Rough figures, taken from calculations and perturbed at random

## 2H-MoS2 in P63/mmc, C on S's site next to a vacancy of Mo
approximate HSE06 results
remark: C_S–v_Mo can rearrange into a lower defect
defect-pair binding energy for C_S(0) + v_Mo(0) → C_S–v_Mo(0): 2.71 eV

## wurtzite GaN in P63mc, substitutional B on the Ga sublattice paired with the Ga vacancy
approximate HSE06 results
remark: B_Ga–v_Ga can rearrange into a lower defect
binding energy of the -2 complex: 0.55 eV

## 4H-SiC, first-neighbour pair formed by the F_i defect and the B_C substitutional defect
approximate HSE06 results
binding energy with pair and constituents neutral: 3.13 eV

## HfZrO4 in Pc, complex of N on the O site and Si at a Hf site, an ordered alloy
approximate HSE06 results
binding energy (positive if they attract) (between neutral defects): 0.47 eV